Surrogate-model predictions

HfO2 (P21/c), Fe migration by the interstitial mechanism, monoclinic, charge 0 / ML-predicted r2SCAN / migration barrier 2.34 eV
ZnSe (F-43m, cubic), Sb diffusing interstitially, zinc-blende, charge state +2 / ML-r2SCAN / migration barrier 1.05 eV
Si (Fd-3m, cubic), vanadium diffusing interstitially, diamond-cubic, charge state +1 / estimated r2SCAN / migration barrier 1.19 eV
ZnO (P63mc), Fe migration by the interstitial mechanism, wurtzite, charge +3 / ML-predicted r2SCAN / migration barrier 0.86 eV
InGaZnO4 (P2/m), Se migration by the interstitial mechanism, ordered crystalline, charge 0 / estimated HSE06 / migration barrier 0.65 eV
SiC (P63mc, hexagonal), diffusion of C-site Ni via C vacancies, 4H, charge state 0 / estimated r2SCAN / migration barrier 4.33 eV
Al2O3 (R-3c), Mn migration by the interstitial mechanism, corundum, charge +4 / estimated HSE06 / migration barrier 3.62 eV
GaSb (F-43m, cubic), W diffusing interstitially, zinc-blende, charge state 0 / ML-r2SCAN / migration barrier 0.97 eV
Ge (Fd-3m), W migration by the interstitial mechanism, diamond-cubic, charge +2 / surrogate HSE06 / migration barrier 1.22 eV
Mo (Im-3m, cubic), diffusion of Mo-site In via Mo vacancies, bcc / estimated r2SCAN / migration barrier 1.68 eV
C (Fd-3m, cubic), Co diffusing interstitially, diamond-cubic, charge state +2 / ML-predicted HSE06 / migration barrier 1.12 eV
InGaAs2 (P-4m2), Sc migration by the interstitial mechanism, ordered zinc-blende, charge +1 / estimated HSE06 / migration barrier 0.96 eV